cubic IrMgIn (space group #216) | ML-r2SCAN | mean sound velocity vm: 2.26 km s⁻¹
Fe14CoAg (space group Cmmm) | ML-r2SCAN | mean sound velocity vm: 3.13 km s⁻¹
orthorhombic Y2AlIn2SnGe3 (space group #46) | ML-r2SCAN | mean sound velocity vm: 2.49 km s⁻¹
La2O2(SiO3) (space group Ama2) | ML-r2SCAN | mean sound velocity vm: 3.33 km s⁻¹
cubic Ca3Ga4CoRu4O4 (space group #216) | ML-r2SCAN | mean sound velocity vm: 3.28 km s⁻¹
orthorhombic La3Ag2P2Sn4 (space group #71) | ML-r2SCAN | mean sound velocity vm: 2.45 km s⁻¹
tetragonal Pt6GeP (space group #123) | ML-r2SCAN | mean sound velocity vm: 1.66 km s⁻¹
hexagonal RhCu2Al (space group #194) | ML-r2SCAN | mean sound velocity vm: 3.02 km s⁻¹
orthorhombic Ta2MnAl5Cr (space group #25) | ML-r2SCAN | mean sound velocity vm: 3.83 km s⁻¹
rhombohedral ScCrN2 (space group #166) | ML-r2SCAN | mean sound velocity vm: 6.59 km s⁻¹
hexagonal NiBi (space group #194) | ML-r2SCAN | mean sound velocity vm: 2.16 km s⁻¹
Al2Ni2Sb4PdSe8S4 (space group P21) | ML-r²SCAN+rVV10 | mean sound velocity vm: 2.20 km s⁻¹
monoclinic Sr3La2N4 (space group #15) | ML-r2SCAN | mean sound velocity vm: 2.58 km s⁻¹
hexagonal BaPtZn (space group #194) | ML-r2SCAN | mean sound velocity vm: 1.76 km s⁻¹
cubic SrZn12Pd5Pt5Rh (space group #221) | ML-r2SCAN | mean sound velocity vm: 2.17 km s⁻¹
Ca2MgCu4B3 (space group P-4m2) | ML-r2SCAN | mean sound velocity vm: 3.32 km s⁻¹